Estimated by a model fitted to DFT

rhombohedral RbSmS2(0001)/orthorhombic CaBr2(100) by surrogate r2SCAN+rVV10 -> W_sep 0.23 J/m2
cubic TiIr3(100)/tetragonal Ba2ZrO4(001) by surrogate r2SCAN+rVV10 (remark: this method failed a lab check: work of separation) -> W_sep 1.09 J/m2
cubic Fe(111)/orthorhombic W2C(010) by surrogate r2SCAN+rVV10 -> W_sep 5.29 J/m2
cubic Pd3Sn(110)/cubic Na3OCl(110) by surrogate r2SCAN+rVV10 (remark: this method failed a lab check: work of separation) -> W_sep 1.03 J/m2
trigonal Zr5Te6(10-10)/orthorhombic LaOS(110) by surrogate r2SCAN+rVV10 (remark: this method failed a lab check: work of separation) -> W_sep 1.12 J/m2
Ce(001) in contact with TaN-terminated TaN(0001) (ε-TaN structure) by surrogate r2SCAN+rVV10 (remark: this method has passed no lab check, and failed one on pairs that react) -> W_sep 4.04 J/m2
monoclinic La2SiO5(100)/orthorhombic SrH2(100) by surrogate r2SCAN+rVV10 -> W_sep 0.96 J/m2
hexagonal FeSn(0001)/cubic ScPtSb(110) by surrogate r2SCAN+rVV10 (remark: this method failed a lab check: work of separation) -> W_sep 2 J/m2